| Compound | Space group | Functional | Elastic constant (C44) [GPa] |
|---|---|---|---|
| tetragonal AgCuPa2 | P4mm | ML-DFT-r2SCAN | 51.7 |
| tetragonal Pd8Ta | I4/mmm | ML-DFT-r2SCAN | 98.0 |
| trigonal Sc2MgS3 | P-3m1 | ML-DFT-r2SCAN | 61.1 |
| monoclinic Y3Se5O14F | P21 | ML-DFT-r2SCAN | 26.7 |
| orthorhombic Lu2GeO5 | Cmm2 | ML-DFT-r2SCAN | 56.7 |
| cubic In2Ru3La5 | I213 | ML-DFT-r2SCAN | 20.7 |
| tetragonal LiCaSeF | P4/nmm | ML-DFT-r2SCAN | 29.6 |
| tetragonal Na5As4Ni4O16F | I-4 | ML-DFT-r2SCAN | 36.7 |
| orthorhombic ordered LaIn0.75Ga0.25 | Pmm2 | ML-DFT-r2SCAN | 21.7 |
| orthorhombic GaPt4La | Cmmm | ML-DFT-r2SCAN | 44.2 |
| monoclinic Mn2Se4O11 | Pc | ML-DFT-r2SCAN | 23.2 |
| Zr2ScAuO6 | Fm-3m | ML-DFT-r2SCAN | 45.1 |